W(110) on VB(111) (CrB structure)
functional: ML-r2SCAN+rVV10
remark: this method failed a lab check
work of separation: 5.7 J m-2